Output of a DFT surrogate for possibly hypothetical materials (not simulated directly):

amorphous Ti0.6Mg0.4O1.6 on Si / ML-r²SCAN with hybrid band edges (remark: a learned potential made the glass; this method failed a lab check) / band offset CBM(Ti0.6Mg0.4O1.6) − CBM(Si) 0.51 eV